Estimated by a model fitted to DFT

We ran ML-predicted r²SCAN+rVV10 on the interface between Ta(110) and LaB6(111) (remark: this method has passed no lab check, and failed one on pairs that react) and found that its separation work is 3.8 J m⁻².